Surrogate-model predictions

Calculations on C in interstitial configuration in the +2 charge state in Al2O3 (corundum) with ML-estimated r2SCAN yield a diffusion barrier of 3.08 eV.

With ML-HSE06, we obtain for the Be_Hf-Y_Hf complex in monoclinic HfO2 a binding energy (positive if they attract) (Be_Hf(+1) + Y_Hf(0) → Be_Hf–Y_Hf(+1)) of 1.39 eV.

With ML-estimated HSE06, we obtain for the nearest-neighbour pair of substitutional Ta on the B site and the Mg_B substitutional defect in c-BN (remark: shallow levels aren't counted) a transition level for 0/-1 relative to the VBM of 4.74 eV.

With ML-HSE06, we obtain for S replacing an O atom next to Se in place of one O atom in bixbyite In2O3 an association energy for S_O(+2) + Se_O(+2) → S_O–Se_O(+4) of -0.22 eV.